Output of a DFT surrogate for materials that may not exist.

Calculations on CsCrF6 in R-3, No. 148 with ML-r²SCAN+U shifted to the HSE06 gap yield a refractive index perpendicular to the c axis at 589 nm of 1.67.
Calculations on AlAgGe2Se4O2 in I-4, No. 82 with ML-r²SCAN shifted to the HSE06 gap yield a refractive index perpendicular to the c axis at 589 nm of 2.59.
Calculations on TlYW2O8 in I-4, No. 82 with ML-r²SCAN shifted to the HSE06 gap yield a refractive index perpendicular to the c axis at 589 nm of 2.22.
With ML-r²SCAN+rVV10 shifted to the HSE06 gap, we obtain for FrLiBaTe2 in I-4m2, No. 119 a refractive index perpendicular to the c axis at 589 nm of 2.41.